# Estimates from a network trained on simulations

We ran ML-HSE06 on Sr(OH)Br in No. 62 and found that its electronic part of the relative permittivity (εel) is 2.86.

We ran ML-r2SCAN on GaIr on amorphous Al2O3 (remark: a learned potential made the glass) and found that its ideal work of separation with unrelaxed surfaces is 1.07 J/m2.

We ran ML-r2SCAN on Na2CuP(010) surface in No. 63 and found that its surface energy is 0.42 J/m2.

When Ca3Ir8Ge7Te in No. 99 is calculated with ML-r2SCAN, the estimated electronic band gap is 0.00 eV.